# ML estimates for possibly hypothetical materials (not simulated directly)

With ML-HSE06+SOC, we obtain for the interface of In0.9375Ga0.0625As0.8125Sb0.1875 with In0.9375Ga0.0625As grown on InAs(001) (remark: this method failed a lab check) an electron barrier from the first layer into the second of -0.04 eV.
With ML-HSE06+SOC, we obtain for InAs0.75P0.25/GaSb on InAs0.4375P0.5625(001) (remark: this method failed a lab check) an electron barrier from the first layer into the second of 0.90 eV.
Calculations on the interface of In0.0625Al0.1875Ga0.75As with Al0.4375Ga0.5625As0.625P0.375 grown on Al0.25Ga0.75As(001) with ML-HSE06+SOC (remark: this method failed a lab check) yield an electron barrier from the first layer into the second of 0.13 eV.
With ML-HSE06+SOC, we obtain for Al0.3125Ga0.6875P/In0.125Al0.375Ga0.5P on GaAs(001) (remark: this method failed a lab check) an electron barrier from the first layer into the second of 0.05 eV.
Calculations on the interface of Al0.6875Ga0.3125Sb with InAs0.125P0.5Sb0.375 grown on InP(110) with ML-HSE06+SOC (remark: this method failed a lab check) yield an electron barrier from the first layer into the second of -0.46 eV.
Calculations on the interface of Hg0.6875Mg0.3125Se with MgS0.375Te0.625 grown on CdSe(110) with ML-HSE06+SOC (remark: this method failed a lab check) yield an electron barrier from the first layer into the second of 1.72 eV.
Calculations on In0.875Al0.125As/InSb on GaSb(001) with ML-HSE06+SOC (remark: this method failed a lab check) yield an electron barrier from the first layer into the second of 0.60 eV.
Calculations on the interface of Al0.5Ga0.5As0.5P0.5 with AlP grown on ZnSe0.9375Te0.0625(110) with ML-HSE06+SOC (remark: this method failed a lab check) yield an electron barrier from the first layer into the second of -0.40 eV.
With ML-HSE06+SOC, we obtain for the interface of In0.75Ga0.25As with In0.875Ga0.125P grown on AlP(001) (remark: this method failed a lab check) an electron barrier from the first layer into the second of 0.36 eV.
With ML-HSE06+SOC, we obtain for the interface of ZnS0.6875Te0.3125 with Ge grown on GaAs0.125P0.875(001) (remark: this method failed a lab check) an electron barrier from the first layer into the second of -0.19 eV.
Calculations on the interface of InAs0.8125P0.1875 with MgSe0.75Te0.25 grown on GaSb(001) with ML-HSE06+SOC (remark: this method failed a lab check) yield an electron barrier from the first layer into the second of 1.34 eV.
With ML-HSE06+SOC, we obtain for In0.125Al0.6875Ga0.1875As/GaSb on Hg0.625Mg0.375S(001) (remark: this method failed a lab check) an electron barrier from the first layer into the second of 0.10 eV.